A fitted model's guesses for real and hypothetical materials:

ML-r²SCAN gives SnZnGa in P-6m2, No. 187 an optical reflectivity R at 450 nm of 86.6 %.
ML-r²SCAN predicts that Pd2Pt5P2 in P-1, No. 2 has an optical reflectivity R at 450 nm of 50.5 %.
ML-r²SCAN gives Pd4CuSn in Cmmm, No. 65 an optical reflectivity R at 450 nm of 50.7 %.
ML-r²SCAN predicts that Ba3Ca2Pd2 in C2/m, No. 12 has an optical reflectivity R at 450 nm of 37.5 %.
ML-r²SCAN predicts that Y2AgAu3Al4 in P-4m2, No. 115 has an optical reflectivity R at 450 nm of 40.3 %.
ML-r²SCAN gives Cu3Mg in I4/mmm, No. 139 an optical reflectivity R at 450 nm of 52.1 %.
ML-r²SCAN gives Mg3Al2AuGe3 in P-62m, No. 189 an optical reflectivity R at 450 nm of 62.3 %.
ML-r²SCAN predicts that BaZr2CuAs4 in Cmcm, No. 63 has an optical reflectivity R at 450 nm of 39.2 %.
ML-r²SCAN predicts that NbMo3N2 in P4mm, No. 99 has an optical reflectivity R at 450 nm of 53.6 %.
ML-r²SCAN predicts that Mg9Ga2Ag4Au9 in P-4n2 has an optical reflectivity R at 450 nm of 72.9 %.
ML-r²SCAN gives La2Pd4ZnP3 in P-4m2, No. 115 an optical reflectivity R at 450 nm of 41.7 %.
ML-r²SCAN predicts that Hf19Pd22Pt13 in C2/m has an optical reflectivity R at 450 nm of 44.8 %.
ML-r²SCAN gives KScIn4IrRu in R-3m an optical reflectivity R at 450 nm of 45.1 %.
ML-r²SCAN predicts that Nb3CoB7 in Cmcm, No. 63 has an optical reflectivity R at 450 nm of 53.9 %.
ML-r²SCAN gives YRe2Zr5 in Pbam, No. 55 an optical reflectivity R at 450 nm of 52.2 %.
ML-r²SCAN gives MgIn4 in I4/mmm, No. 139 an optical reflectivity R at 450 nm of 88.0 %.